Predictions of a model fitted to DFT for real and hypothetical materials.

With ML-r2SCAN, we obtain for AlIn deposited on amorphous Al2O3, interfacial oxygen 2 nm⁻² (remark: a learned potential made the glass; this method failed a lab check) a Φ_m,eff of 3.83 eV.
With ML-r2SCAN, we obtain for Ga6P9H9PbO28 (space group I212121) (at 300 K) a lattice contribution to thermal conductivity in the isotopically pure limit of 1.33 W/mK.
With ML-r²SCAN+D4, we obtain for La2CrBi2Se4O3 (space group C2/m) a shear modulus of elasticity of 30.0 GPa.
With ML-r²SCAN+rVV10, we obtain for tetragonal InBa2AgSe4 (space group I-42m) (T = 300 K) a lattice contribution to thermal conductivity in the isotopically pure limit of 0.70 W/mK.
Calculations on amorphous Ti79Si21 oxide with ML-r²SCAN+rVV10 (remark: a learned potential made the glass) yield a Young's modulus E of 103 GPa.
With ML-r²SCAN+rVV10, we obtain for monoclinic RhSiBi (space group P21/c) a ΔE_f of -0.37 eV/atom.
With ML-r²SCAN, from the Fermi surface, we obtain for rhombohedral Cu4Fe3Cr (space group R-3m) a ⟨ħω_p⟩ of 4.30 eV.
Calculations on hexagonal W2Mg3Ca(10-11) (space group P6/mmm) with ML-r2SCAN yield a workfunction of 3.33 eV.
With ML-r2SCAN, we obtain for monoclinic Al3Cu2Ca2(001) (space group C2/m) a γ_surf of 1.01 J/m2.
Calculations on AlSb/InAs0.75Sb0.25 on GaSb(110) with ML-HSE06 + SOC (remark: this method failed a lab check) yield a valence band step from InAs0.75Sb0.25 to AlSb of -0.07 eV.
Calculations on triclinic SnMn2NiO6 (space group P1) with ML-HSE06 yield a high-frequency dielectric constant of 5.57.
Calculations on a C monovacancy (V_C) in triclinic C15H13BrO4 (space group P-1) with ML-DD-RSH-CAM (remark: further charges may be stable) yield a transition level ε(−1/0) measured from the VBM of 4.19 eV.
Calculations on orthorhombic SnMgAg2Se4 (space group Pmn21) with ML-r2SCAN yield a bulk modulus K of 47.5 GPa.
With ML-r²SCANh, we obtain for tetragonal BiAsO4 (space group I41/amd) (remark: without LO-TO splitting) a highest optical phonon frequency at Γ of 868 cm^-1.
Calculations on hexagonal Fe4SrO7 (space group P63/m) (T = 300 K) with ML-r²SCAN+U yield a lattice contribution to thermal conductivity in the isotopically pure limit of 4.3 W/mK.
Calculations on N hopping between interstitial positions in monoclinic Ti6Ba2O11N2 (space group C2/m) (ion charge: 2, path: the easiest) with ML-r²SCAN on a learned potential's paths yield a migration energy of 1.12 eV.
With ML-r2SCAN, we obtain for orthorhombic Pb8Bi8CuCo3 (space group Amm2) a bulk modulus K of 45.7 GPa.
With an ML model of the study of a defect (r²SCAN+rVV10, against HSE06's band edges), we obtain for Zn in an interstitial position (Zn_i) in cubic Bi4Cu3La3 (space group I-43d) (remark: further charges may be stable) a defect formation energy at mid-gap under the most favorable growth conditions of 2.60 eV.
Calculations on cubic K3SeF (space group Pm-3m) with ML-HSE06 yield a predicted bandgap of 3.43 eV.
With ML-r²SCAN with HSE06 band edges, we obtain for Mg vacancy in Lu3MgAlS7 (space group P63) (in the growth that favours it most) (remark: further charges may be stable) a formation energy for E_F in the middle of the band gap of 0.86 eV.
With ML-r2SCAN, we obtain for orthorhombic Ga2Ca2O5(010) (space group Pbca) (from the bulk band edges) an ionization energy of 6.24 eV.
With ML-r²SCAN+rVV10, we obtain for monoclinic YCeTl2S4 (space group P2/m) a predicted bandgap of 0.73 eV.
Calculations on tetragonal NbGdO4 (space group I41/a) with ML-r²SCAN and HSE06 yield a high-frequency dielectric constant of 4.21.
With ML-r2SCAN, we obtain for orthorhombic Mn2BaPN (space group Cmcm) (T = 300 K) a lattice contribution to thermal conductivity in the isotopically pure limit of 7.4 W/mK.